Estimated by a model fitted to DFT

ML-predicted HSE06 run on bixbyite In2O3, O vacancy next to an extra, interstitial F atom finished: fixed-charge binding energy (q = +2) = 0.67 eV
ML-predicted HSE06 run on monoclinic HfO2 in P21/c, one Y atom in place of a host Hf atom next to the Li interstitial finished: binding energy (attraction positive) for Y_Hf(0) + Li_i(+1) → Y_Hf–Li_i(+1) = 0.13 eV
ML-estimated HSE06 run on 4H-SiC, As on Si's site next to Ga on C's site finished: charge-conserving binding energy for As_Si(+1) + Ga_C(-1) → As_Si–Ga_C(0) = 1.05 eV
ML-estimated r2SCAN run on zircon, ZrSiO4, As on interstitial sites in charge state +3 finished: hopping barrier for long-range diffusion = 1.34 eV
ML-estimated HSE06 run on quartz-type GeO2, Be_Ge-Mg_Ge complex finished: association energy for Be_Ge(0) + Mg_Ge(+1) → Be_Ge–Mg_Ge(+1) = 2.11 eV
estimated HSE06 run on wurtzite AlN, substitutional S on the N site as a nearest neighbour of In on the Al sublattice finished: binding energy with pair and constituents neutral = 0.2 eV
surrogate HSE06 run on BN in F-43m, complex of one Cu atom in an interstitial position and a single S atom replacing N at nearest-neighbour separation (remark: shallow levels aren't counted) finished: E(+3/+2) − E_VBM = 0.36 eV
ML-estimated HSE06 run on tetragonal SrTiO3, Nb substituting for Ti as a nearest neighbour of the Si_Sr substitutional defect (remark: shallow levels aren't counted) finished: transition level above valence band (+3/+1) = 2.99 eV
ML-HSE06 run on diamond cubic Si in Fd-3m, interstitial vanadium (V, which isn't a vacancy) next to interstitial vanadium (V, which isn't a vacancy) (remark: shallow levels aren't counted) finished: (+2/+1) level relative to the valence band maximum = 0.42 eV
estimated HSE06 run on In0.5Ga0.5As, with In and Ga in alternate (001) planes (the real alloy is mostly random), diffusing Ti interstitials [0] finished: hopping barrier for long-range diffusion = 0.86 eV
ML-estimated HSE06 run on alpha-Al2O3 in R-3c, single Ta atom replacing Al with substitutional C on the O site as its nearest neighbour finished: binding energy with the Fermi level at the conduction band's bottom = -0.32 eV
surrogate HSE06 run on HfZrO4 in Pc, single P atom replacing O in the first coordination shell of interstitial N, an ordered alloy (remark: shallow levels aren't counted) finished: thermodynamic +6/+4 level above the valence band = 1.57 eV
ML-HSE06 run on zinc-blende InP in F-43m, As on In's site next to S on P's site finished: energy released by the reaction As_In(0) + S_P(+1) → As_In–S_P(+1) = 0.71 eV
surrogate HSE06 run on zinc-blende CdTe, W_i, q = +6 finished: hopping barrier for long-range diffusion = 1.93 eV
ML-predicted HSE06 run on monoclinic ZrO2, substitutional Cu on the Zr site adjacent to the Sr-on-Zr substitution finished: pair binding energy at total charge -3 = 0.55 eV
ML-estimated HSE06 run on diamond-cubic Ge in Fd-3m, P on Ge's site next to interstitial Li finished: charge-neutral pair binding energy = 0.02 eV
surrogate HSE06 run on wurtzite GaN in P63mc, F at an interstitial site and one Ag atom in place of a host Ga atom side by side finished: pair binding energy at total charge -2 = 0.2 eV
estimated r2SCAN run on zinc-blende ZnS, Zr interstitial carrying total charge +1 finished: migration barrier = 1.32 eV
ML-estimated r2SCAN run on ZnTe, +2 state of interstitial Mo, zinc-blende finished: migration barrier = 1.04 eV
ML-HSE run on cubic boron arsenide in F-43m, No. 216, Cr interstitial complexed with the vanadium interstitial finished: E_bind (neutral pair from neutral constituents, energy released on pairing) = 1.05 eV
ML-HSE06 run on bixbyite Y2O3, Zr at a site normally held by Y paired with C occupying one Y site at nearest-neighbour distance (remark: shallow levels aren't counted) finished: location of ε(+2/0) above the valence band edge = 3.87 eV
ML-estimated HSE06 run on orthorhombic Si2N2O, nearest-neighbour pair of the F_O substitutional defect and Li at a site normally held by Si finished: fixed-charge binding energy for F_O(-1) + Li_Si(-3) → F_O–Li_Si(-4) = -0.88 eV
estimated HSE06 run on wurtzite ZnO, Cl at an O site paired with a C interstitial finished: fixed-charge binding energy (q = +2) = -0.91 eV
surrogate HSE06 run on α-quartz SiO2, F on the O sublattice as a nearest neighbour of an extra Li atom between lattice sites (remark: shallow levels aren't counted) finished: (0/-2) level measured from the valence band maximum = 7.66 eV
estimated HSE06 run on β-Ga2O3 in C2/m, Mo substituting for Ga paired with an O interstitial finished: reaction energy gain for Mo_Ga(+1) + O_i(-2) → Mo_Ga–O_i(-1) = 1.85 eV
ML-estimated HSE06 run on cuprite Cu2O, Cd_Cu-Lu_Cu complex (remark: shallow levels aren't counted) finished: transition level for +1/0 relative to the VBM = 1.71 eV
surrogate HSE06 run on zircon-type HfSiO4, Mn on Hf's site next to Zn on Hf's site finished: binding energy associated with Mn_Hf(0) + Zn_Hf(-1) → Mn_Hf–Zn_Hf(-1) = 0.83 eV
ML-estimated HSE06 run on CaF2 in Fm-3m, Ga occupying one Ca site adjacent to Al at a site normally held by Ca (remark: shallow levels aren't counted) finished: +2/0 thermodynamic level (from VBM) = 6.7 eV
ML-estimated HSE06 run on cubic diamond (C), Ge substituting for C paired with interstitial N at nearest-neighbour distance finished: binding energy of the pair in charge state 0 = 0.1 eV
estimated HSE06 run on rutile TiO2, Co_i defect with W substituting for Ti as its nearest neighbour (remark: shallow levels aren't counted) finished: +5/+4 level below the conduction band minimum = 2.41 eV
ML-HSE06 run on B1 MgO, Se on O's site next to interstitial H (remark: shallow levels aren't counted) finished: ε(+3/+2) above the valence band maximum = 0.39 eV
ML-HSE06 run on zinc-blende ZnSe in F-43m, vacancy on the selenium site beside zirconium substituting for zinc finished: reaction energy gain for Zr_Zn(+2) + v_Se(+2) → Zr_Zn–v_Se(+4) = -1.47 eV